ML-r2SCAN shifted to the HSE06 gap predicts that Ra$_{3}$Ga$_{3}$Sn$_{3}$H$_{5}$ (space group P3m1, no. 156) has a long-wavelength birefringence of 0.59.

ML-r2SCAN+rVV10 shifted to the HSE06 gap gives MgOF$_{2}$ (space group C2/m, no. 12) a long-wavelength birefringence of 0.060.

ML-r2SCAN+U shifted to the HSE06 gap predicts that Ca$_{4}$Sr$_{3}$Cr(PO$_{4}$)$_{4}$ (space group P4nc, no. 104) has a long-wavelength birefringence of 0.0130.

ML-r2SCAN shifted to the HSE06 gap predicts that KTlHgF$_{6}$ (space group P312, no. 149) has a long-wavelength birefringence of 0.056.

ML-r2SCAN shifted to the HSE06 gap predicts that Zn$_{2}$(TeO$_{3}$)(TeO$_{4}$) (space group P$\bar{1}$, no. 2) has a long-wavelength birefringence of 0.143.

ML-r2SCAN shifted to the HSE06 gap predicts that Fr$_{3}$KF$_{4}$ (space group Cm, no. 8) has a long-wavelength birefringence of 0.0031.

ML-r2SCAN shifted to the HSE06 gap gives RbPO$_{3}$NH$_{3}$ (space group P2$_{1}$/c, no. 14) a long-wavelength birefringence of 0.0211.

ML-r2SCAN+U shifted to the HSE06 gap gives SrFeTa$_{4}$O$_{12}$ (space group C2/m, no. 12) a long-wavelength birefringence of 0.052.

ML-r2SCAN shifted to the HSE06 gap gives KRbGd$_{2}$O$_{4}$ (space group P$\bar{6}$m2, no. 187) a long-wavelength birefringence of 0.069.

ML-r2SCAN+U+rVV10 shifted to the HSE06 gap gives CdZnBr4 (space group C2221) a long-wavelength birefringence of 0.0245.

ML-r2SCAN shifted to the HSE06 gap gives Rb$_{2}$ScPd$_{4}$O$_{10}$F (space group I4/m, no. 87) a long-wavelength birefringence of 0.185.

ML-r2SCAN+rVV10 shifted to the HSE06 gap gives C$_{20}$H$_{20}$Cl$_{6}$O$_{8}$Cu (space group P$\bar{1}$, no. 2) a long-wavelength birefringence of 0.236.

ML-r2SCAN+rVV10 shifted to the HSE06 gap gives CsRb2Au3As2 (space group R-3m) a long-wavelength birefringence of 0.129.

ML-r2SCAN+rVV10 shifted to the HSE06 gap gives C3H3KN10O2 (space group P-1) a long-wavelength birefringence of 0.48.

ML-r2SCAN+U+rVV10 shifted to the HSE06 gap predicts that TlFe8S7Br53 (space group Imm2) has a long-wavelength birefringence of 0.104.

ML-r2SCAN+rVV10 shifted to the HSE06 gap predicts that SrCaZnSbN (space group Cmc21) has a long-wavelength birefringence of 0.28.